Surrogate-model predictions

compound, functional, work of separation per unit area [J m-2]
InTe(100) on top of Ti4O5(001), ML-predicted r²SCAN+rVV10, 0.99